Estimated by a model fitted to DFT

{"formula": "film of hexagonal VP(10-10) on tetragonal SrO2(001)", "xc": "surrogate r2SCAN+rVV10", "remark": "this method failed a lab check: work of separation", "W_sep [J/m2]": 0.72}
{"formula": "film of cubic ZnTe(110) on t-HfO2(100)", "xc": "surrogate r2SCAN+rVV10", "W_sep [J/m2]": 0.63}
{"formula": "film of tetragonal Hf2Ge(101) on tetragonal MnIr(112)", "xc": "surrogate r2SCAN+rVV10", "W_sep [J/m2]": 4.01}
{"formula": "Fm-3m Ni(100) on I4/mmm In(001)", "xc": "surrogate r2SCAN+rVV10", "W_sep [J/m2]": 2.81}
{"formula": "film of hexagonal Tm(0001) on cubic Nb3Ge(111)", "xc": "surrogate r2SCAN+rVV10", "W_sep [J/m2]": 3.22}
{"formula": "film of rhombohedral RbSmO2(10-11) on hexagonal LaSeF(10-12)", "xc": "surrogate r2SCAN+rVV10", "W_sep [J/m2]": 0.83}
{"formula": "film of tetragonal ZnSnAs2(110) on tetragonal InGaAs2(112) [zincblende (110)]", "xc": "surrogate r2SCAN+rVV10", "W_sep [J/m2]": 1.54}
{"formula": "La(001) coating on WC-terminated W2C(110)", "xc": "surrogate r2SCAN+rVV10", "remark": "this method has passed no lab check, and failed one on pairs that react", "W_sep [J/m2]": 3.28}
{"formula": "film of orthorhombic BaPd(010) on hexagonal La(0001)", "xc": "surrogate r2SCAN+rVV10", "W_sep [J/m2]": 1.03}
{"formula": "film of rhombohedral CdCN2(01-12) on orthorhombic Sr3GeO(100)", "xc": "surrogate r2SCAN+rVV10", "W_sep [J/m2]": 1.04}
{"formula": "film of tetragonal MoO2(100) on face-centered cubic Ac(111)", "xc": "surrogate r2SCAN+rVV10", "W_sep [J/m2]": 2.73}
{"formula": "film of β-TeO3(11-20) on M-LiTa3O8(110)", "xc": "surrogate r2SCAN+rVV10", "W_sep [J/m2]": 1.02}
{"formula": "film of tetragonal CoSn2(110) on monoclinic Pt5Se4(001)", "xc": "surrogate r2SCAN+rVV10", "W_sep [J/m2]": 1.23}
{"formula": "film of cubic YH2(111) on monoclinic In6S7(001)", "xc": "surrogate r2SCAN+rVV10", "remark": "this method failed a lab check: work of separation", "W_sep [J/m2]": 1.51}
{"formula": "Pm-3m CoGa(110) on Fd-3m SrPd2(100)", "xc": "surrogate r2SCAN+rVV10", "W_sep [J/m2]": 2.55}
{"formula": "film of body-centered cubic Nb(110) on orthorhombic NiGe(001)", "xc": "surrogate r2SCAN+rVV10", "W_sep [J/m2]": 3.57}
{"formula": "film of trigonal CaMg2N2(0001) on monoclinic Bi2O3(010)", "xc": "surrogate r2SCAN+rVV10", "W_sep [J/m2]": 0.61}
{"formula": "P4/mmm FePt(001) on I-42m V3S(110)", "xc": "surrogate r2SCAN+rVV10", "W_sep [J/m2]": 3.99}
{"formula": "film of cubic PtAl(110) on tetragonal Fe2B(101)", "xc": "surrogate r2SCAN+rVV10", "W_sep [J/m2]": 3.7}
{"formula": "film of hexagonal Tb(0001) on α-W(111)", "xc": "surrogate r2SCAN+rVV10", "W_sep [J/m2]": 4.21}
{"formula": "film of hexagonal Ti(10-11) on cubic Pd3Sn(111)", "xc": "surrogate r2SCAN+rVV10", "W_sep [J/m2]": 3.97}
{"formula": "film of orthorhombic PtGe(001) on trigonal Ta2C(01-11)", "xc": "surrogate r2SCAN+rVV10", "W_sep [J/m2]": 2.98}
{"formula": "Cmcm TaB(001) on Fm-3m TbAs(100)", "xc": "surrogate r2SCAN+rVV10", "W_sep [J/m2]": 2.12}
{"formula": "R-3m RbNdSe2(0001) on I41/amd GdVO4(100)", "xc": "surrogate r2SCAN+rVV10", "W_sep [J/m2]": 0.42}